Surrogate-model predictions

Within ML-predicted r2SCAN+rVV10, the Al₃Sc(111)/anti-CdI2-structured Nb₂C(011̄2) interface (remark: this method has passed no lab check, and failed one on pairs that react) is found to have an ideal work of separation of 2.95 J/m^2.

Within ML-predicted r2SCAN+rVV10, tetragonal SrNb₄O₆(001) on tetragonal CuAu(001) is found to have an ideal work of separation of 1.75 J/m^2.

Within ML-predicted r2SCAN+rVV10, cubic AlSb(110) on cubic NaF(100) is found to have an ideal work of separation of 0.24 J/m^2.

Pmn21 TaIrTe4(001) on Pm-3m FeRh(110) was studied in ML-predicted r2SCAN+rVV10, where its ideal work of separation equals 1.28 J/m^2.

cubic YP(100) on body-centered tetragonal In(101) was studied in ML-predicted r2SCAN+rVV10, where its ideal work of separation equals 0.89 J/m^2.

bcc Mo(110) on tetragonal PdHg(110) was studied in ML-predicted r2SCAN+rVV10, where its ideal work of separation equals 3.15 J/m^2.

Fd-3m ZrMo2(100) on Fm-3m LaSb(100) was studied in ML-predicted r2SCAN+rVV10, where its ideal work of separation equals 2.18 J/m^2.

Within ML-predicted r2SCAN+rVV10, body-centered tetragonal In(110) on fluorite-type NiSi₂(111) is found to have an ideal work of separation of 1.41 J/m^2.

NiAs-type RhTe(101̄0) on orthorhombic PtSi(101) was studied in ML-predicted r2SCAN+rVV10, where its ideal work of separation equals 1.17 J/m^2.

Within ML-predicted r2SCAN+rVV10, Fd-3m Bi2Sn2O7(110) on I-42m Cu2HgGeS4(110) is found to have an ideal work of separation of 0.54 J/m^2.

tetragonal Nb₅Se₄(110) on cubic ZrO₂(110) was studied in ML-predicted r2SCAN+rVV10 (remark: this method failed a lab check: work of separation), where its ideal work of separation equals 1.12 J/m^2.

cubic TiN(100) on tetragonal ZrH₂(101) was studied in ML-predicted r2SCAN+rVV10, where its ideal work of separation equals 1.93 J/m^2.

Within ML-predicted r2SCAN+rVV10, orthorhombic VB(010) on hexagonal LaGa₂(101̄2) is found to have an ideal work of separation of 3.23 J/m^2.

the Os(0001)/orthorhombic perovskite-structured LaGaO₃(120) interface was studied in ML-predicted r2SCAN+rVV10 (remark: this method failed a lab check: a work of adhesion's change between two substrates), where its ideal work of separation equals 1.46 J/m^2.

fcc Cu(100) on orthorhombic Pd₃B(010) was studied in ML-predicted r2SCAN+rVV10, where its ideal work of separation equals 3.09 J/m^2.

the Pb(111)/TaN-terminated TaN(101̄1) (tungsten carbide type) interface was studied in ML-predicted r2SCAN+rVV10 (remark: this method has passed no lab check, and failed one on pairs that react), where its ideal work of separation equals 1.64 J/m^2.

tetragonal Zr₂Ni(110) on half-Heusler TmNiSb(100) was studied in ML-predicted r2SCAN+rVV10 (remark: this method failed a lab check: work of separation), where its ideal work of separation equals 3.09 J/m^2.

hexagonal Zn(0001) on cubic ZnS(111)B was studied in ML-predicted r2SCAN+rVV10 (remark: this method failed a lab check: work of separation), where its ideal work of separation equals 1 J/m^2.

cubic LuPd(110) on rhombohedral Bi(011̄2) was studied in ML-predicted r2SCAN+rVV10, where its ideal work of separation equals 1.68 J/m^2.

Within ML-predicted r2SCAN+rVV10, the Zn(0001)/β-YF3-structured YF₃(111) interface (remark: this method failed a lab check: a work of adhesion's change between two substrates) is found to have an ideal work of separation of 0.35 J/m^2.

monoclinic MgV₂O₆(001) on cubic AgCl(110) was studied in ML-predicted r2SCAN+rVV10, where its ideal work of separation equals 0.44 J/m^2.

cubic PrB₆(111) on SiO₂(110) (I4̄2d) was studied in ML-predicted r2SCAN+rVV10 (remark: this method failed a lab check: work of separation), where its ideal work of separation equals 1.42 J/m^2.

P4/mmm FePt(001) on P21/c Co2Al9(001) was studied in ML-predicted r2SCAN+rVV10, where its ideal work of separation equals 4.91 J/m^2.

orthorhombic KCuO₂(010) on tetragonal Si₃Ge(210) [diamond structure (310)] was studied in ML-predicted r2SCAN+rVV10, where its ideal work of separation equals 1.57 J/m^2.